Estimates for ideal, clean interfaces

I4/mmm MoSi$_2$ (001) on a Fd$\bar{3}$m PrMg$_2$ (100) substrate | ML-r²SCAN+rVV10 | work of separation 3.2 J/m²